Estimates, from a fitted model

ML-estimated unit-cell parameter c [Å]:
Eu(LiGe)6 (P6/mmm) is 9.7
H3AgC3N3BrO3 (R3m) is 11.1
KCeSb2 (P4/nmm) is 14.0
Nb2P0.1As0.9C (P63/mmc) is 12.0
Sc0.0283Ti5.024Al0.4437Si2.504 (P63/mcm) is 5.4
NbNi2Sb3 (P-4m2) is 6.9
TaCuP (P63/mmc) is 5.8
Rb2Na4Co2S5 (P42/mnm) is 8.2
NdCo0.08Si1.92B2 (P4/mbm) is 6.3
Rb0.92Cs0.08Se2 (I4/mmm) is 10.2
Nb2SbO (P63/mmc) is 11.3
HoP4 (P4/mbm) is 5.5
Bi4Te3Se2.9S0.1I0.011 (R-3m) is 39.5
PtAgGe2 (P-3m1) is 8.0
YInPd (P-62m) is 3.69
HfCuAgHgTe4 (I-4) is 11.5